Rough figures, taken from calculations and perturbed at random

ferroelectric orthorhombic HfO2, In_Hf substitution by approximate HSE06 (remark: some electrons of In_Hf(-3) may be the host's own; the host may rearrange around In_Hf(-3)) => -1/-3 thermodynamic level (from VBM) 6.29 eV